Machine-learning estimates, not calculations

I-42d MgGeAs2(110) on Fm-3m Li2S(110); estimated r²SCAN+rVV10; work of separation W_sep 1.05 J/m^2
Fd-3m Ti2C(111) on P63/mmc Ti2AlC(0001); estimated r²SCAN+rVV10; work of separation W_sep 5.36 J/m^2
Fm-3m PbSe(100) on R-3c IrF3(10-11); estimated r²SCAN+rVV10; work of separation W_sep 1.64 J/m^2
Pt(111)/TaSi2(10-10) interface; estimated r²SCAN+rVV10; work of separation W_sep 4.69 J/m^2
Ta(110)/Sc2O2S(0001) interface; estimated r²SCAN+rVV10 (remark: this method failed a lab check: work of separation); work of separation W_sep 1.83 J/m^2
TiAl(101) on Mo2B(101) (CuAl2 structure); estimated r²SCAN+rVV10 (remark: this method has passed no lab check, and failed one on pairs that react); work of separation W_sep 4.1 J/m^2
LuPd(100)/ZrRu(100) interface; estimated r²SCAN+rVV10; work of separation W_sep 5.63 J/m^2
AlB2-type YSi2(11-20)/CaMg2Bi2(0001) interface; estimated r²SCAN+rVV10 (remark: this method failed a lab check: work of separation); work of separation W_sep 0.95 J/m^2